Within ML-r2SCAN meta-GGA, MoCaO4 (space group Pm-3m, no. 221) (remark: without LO-TO splitting) is found to have an ω_max(Γ) of 944 cm^-1.